Compound  Method  Remark  Tensile modulus [GPa]
amorphous Ge53Sb26Se21 (at.%)  ML-r2SCAN+rVV10  a learned potential made the glass  45.4
amorphous In40Zn31Sb29 oxide  ML-r2SCAN+rVV10  a learned potential made the glass  102
amorphous Si75N20P5 oxide  ML-r2SCAN+rVV10  a learned potential made the glass  68
amorphous Y0.54Hf0.24Al0.13Si0.09O0.75N0.61  ML-r2SCAN+rVV10  a learned potential made the glass  125
amorphous B2O3–Al2O3–GeO2 (37.9 mol% B2O3, 34.5 mol% Al2O3, 27.6 mol% GeO2)  ML-r2SCAN+rVV10  a learned potential made the glass  73
amorphous C54N22Si24 at 2.820 g/cm³  ML-r2SCAN+rVV10  a learned potential made the glass  280
amorphous Ti82Co4P14 (at.%)  ML-r²SCAN  a learned potential made the glass; the modulus is about 15% above a fully relaxed glass's  119
amorphous SiO2–In2O3–ZnO (54.8 mol% SiO2, 19 mol% In2O3, 26.2 mol% ZnO)  ML-r2SCAN+rVV10  a learned potential made the glass  83
amorphous N88Al7Zr5 oxide  ML-r2SCAN+rVV10  a learned potential made the glass  39.4
amorphous Ca62Zr16Te22 (at.%)  ML-r²SCAN  a learned potential made the glass; the modulus is about 15% above a fully relaxed glass's  27.3
amorphous La2O3–SrO (58.7 mol% La2O3, 41.3 mol% SrO)  ML-r2SCAN+rVV10  a learned potential made the glass  66
amorphous Si53Co47 at 2.253 g/cm³  ML-r2SCAN+rVV10  a learned potential made the glass  181
amorphous Al0.49Ca0.34Si0.17O0.85N0.38  ML-r2SCAN+rVV10  a learned potential made the glass  120
amorphous Zr49Fe27Sc11B13 (at.%)  ML-r²SCAN  a learned potential made the glass; the modulus is about 15% above a fully relaxed glass's  80
amorphous Fe55Hf27Si18 (at.%)  ML-r²SCAN  a learned potential made the glass; the modulus is about 15% above a fully relaxed glass's  137
amorphous ZrO2–P2O5 (81.7 mol% ZrO2, 18.3 mol% P2O5)  ML-r2SCAN+rVV10  a learned potential made the glass  97
amorphous In54Se46 (at.%)  ML-r2SCAN+rVV10  a learned potential made the glass  37.2
amorphous Ge50P6Se44 (at.%)  ML-r2SCAN+rVV10  a learned potential made the glass  34.4
amorphous Ba21S11Si10Te58  ML-r2SCAN+rVV10  a learned potential made the glass  20.9
amorphous As37Se48S15 (at.%)  ML-r2SCAN+rVV10  a learned potential made the glass  14.5
amorphous Al2O3–Ta2O5–SnO2 (34.4 mol% Al2O3, 25.6 mol% Ta2O5, 40 mol% SnO2)  ML-r2SCAN+rVV10  a learned potential made the glass  126
amorphous Al82Te9H9 oxide  ML-r2SCAN+rVV10  a learned potential made the glass  139
amorphous Ti73Ni9N18  ML-r²SCAN  a learned potential made the glass; the modulus is about 15% above a fully relaxed glass's  138
amorphous Ga45Sn39In16 oxide  ML-r2SCAN+rVV10  a learned potential made the glass  125
amorphous Zr61Hf26Ti13 oxide  ML-r2SCAN+rVV10  a learned potential made the glass  140
amorphous GeO2–PbO–TiO2 (69 mol% GeO2, 24 mol% PbO, 7 mol% TiO2)  ML-r2SCAN+rVV10  a learned potential made the glass  44.9
amorphous Si92Ca8 oxide  ML-r2SCAN+rVV10  a learned potential made the glass  67
amorphous SiO2–HfO2 (96 mol% SiO2, 4 mol% HfO2)  ML-r2SCAN+rVV10  a learned potential made the glass  69
amorphous B75P21C4  ML-r²SCAN  a learned potential made the glass; the modulus is about 15% above a fully relaxed glass's  189
amorphous BaO–In2O3–Y2O3–La2O3 (55.1 mol% BaO, 24.6 mol% In2O3, 12.3 mol% Y2O3, 8 mol% La2O3)  ML-r2SCAN+rVV10  a learned potential made the glass  62
amorphous Nb9Si74B17 (at.%)  ML-r²SCAN  a learned potential made the glass; the modulus is about 15% above a fully relaxed glass's  109
amorphous Fe50Zr35Ti15  ML-r²SCAN  a learned potential made the glass; the modulus is about 15% above a fully relaxed glass's  89